Rough figures, taken from calculations and perturbed at random.

With approximate PBE0, the ε(3+/2+) − E_v for a nearest-neighbor F_O–Vac_O pair in C-type scandia is 3.88 eV.
For the hole barrier from HgCdTe2 into PbTe of P-4m2 HgCdTe2(001) [zincblende (100)] on Fm-3m PbTe(100), approximate r2SCAN+rVV10 with HSE06 band edges yields about -0.48 eV.
For Hf on Si's site next to interstitial O in alpha-quartz SiO2 (P3221), we find the approximate PBE0 ε(1-/2-) − E_v to be about 4.40 eV.
The value we adopt for the approximate r²SCAN ε(3-/5-) − E_v of a nearest-neighbor P_Si–Vac_Si pair in hafnium silicate (I4_1/amd) (remark: P_Si–v_Si(-3) may not be converged; P_Si–v_Si(-5) has rearranged away from the named sites; P_Si–v_Si(-5) may not be converged; P_Si–v_Si can rearrange into a lower defect) is about 5.97 eV.
